Surrogate-model predictions

With surrogate r2SCAN+rVV10, we obtain for Pm-3n W(110) on R-3m TlBiS2(10-14) (remark: this method failed a lab check: work of separation) a work of separation of 3.08 J/m². With surrogate r2SCAN+rVV10, we obtain for an iron diarsenide (101)/barium zinc oxysulfide (010) stack a work of separation of 0.69 J/m². Calculations on a Ba2Nb5O9 (001)/tungsten disulfide (0001) stack with surrogate r2SCAN+rVV10 (remark: this method failed a lab check: work of separation) yield a work of separation of 1.04 J/m². With surrogate r2SCAN+rVV10, we obtain for a ScPt3 (111)/Bi2Te2Se (0001) stack (remark: this method failed a lab check: work of separation) a work of separation of 1.32 J/m². With surrogate r2SCAN+rVV10, we obtain for a BaMoO3 (110)/TiW (111) [bcc (111)] stack a work of separation of 3.3 J/m². With surrogate r2SCAN+rVV10, we obtain for a Ti6O (10-10)/ditantalum nitride (10-10) stack a work of separation of 5.98 J/m². With surrogate r2SCAN+rVV10, we obtain for an Ir4Si5 (001)/CaAgP (10-10) stack (remark: this method failed a lab check: work of separation) a work of separation of 2.2 J/m². Calculations on a ThGe (100)/scandium monosulfide (100) stack with surrogate r2SCAN+rVV10 yield a work of separation of 1.04 J/m². Calculations on a Hf5Si3 (10-11)/neodymium (0001) stack with surrogate r2SCAN+rVV10 yield a work of separation of 2.47 J/m². With surrogate r2SCAN+rVV10, we obtain for a cobalt digermanide (111)/diplatinum silicide (112) stack a work of separation of 2.55 J/m². With surrogate r2SCAN+rVV10, we obtain for a SrMg (110)/cubic boron nitride (110) stack (remark: this method failed a lab check: work of separation) a work of separation of 1.24 J/m². Calculations on a titanium hydride (101)/yttrium fluorosulfide (0001) stack with surrogate r2SCAN+rVV10 (remark: this method failed a lab check: work of separation) yield a work of separation of 0.65 J/m².